ML-DD-RSH-CAM predicts that interstitial Y in YOF in R-3m (remark: further charges may be stable) has an Ec − ε(0/-) of 1.29 eV. ML-HSE06 hybrid DFT gives a Ca atom occupying a Ge lattice site in hexagonal LiDy₃GeS₇ in P6₃ (remark: further charges may be stable; 4f levels left out) an Ec − ε(0/-) of 2.35 eV. ML-r²SCAN with HSE06 band edges predicts that a Nb atom occupying a Be lattice site in tetragonal Be₄Te₃Se in P-4m2 (remark: further charges may be stable) has an Ec − ε(0/-) of 0.26 eV. ML-DD-RSH-CAM predicts that Cu on Ga's site in SrGa2P2 in P21/c (remark: further charges may be stable) has an Ec − ε(0/-) of 1.51 eV. ML-r²SCAN with HSE06 band edges gives a native O interstitial in trigonal BaCaSi₂O₆ in P321 (remark: further charges may be stable) an Ec − ε(0/-) of 3.46 eV. ML-r²SCAN with HSE06 band edges gives N on O's site in La2O3 in Ia-3 (remark: further charges may be stable) an Ec − ε(0/-) of 2.70 eV. ML-HSE06 hybrid DFT predicts that an Y atom occupying a Ba lattice site in trigonal Mg₂BaAs₂ in P-3m1 (remark: further charges may be stable) has an Ec − ε(0/-) of 0.01 eV. ML-DD-RSH-CAM predicts that Li on Sr's site in Sr2AlGeP in P21/m (remark: further charges may be stable) has an Ec − ε(0/-) of 0.69 eV. ML-HSE06 hybrid DFT gives Zn on Cl's site in Cd2AsCl2 in P21/c (remark: further charges may be stable) an Ec − ε(0/-) of 1.02 eV. ML-r²SCAN with HSE06 band edges predicts that Li on Zn's site in ZnSe in P63mc (remark: further charges may be stable) has an Ec − ε(0/-) of 2.38 eV. ML-HSE06 hybrid DFT gives an As atom occupying an O lattice site in LiNbO3-type SnMgO₃ (remark: further charges may be stable) an Ec − ε(0/-) of 0.72 eV. ML-r²SCAN with HSE06 band edges gives a N atom occupying a S lattice site in monoclinic Al₂Ag₂TeS₃ in C2 (remark: further charges may be stable) an Ec − ε(0/-) of 2.13 eV.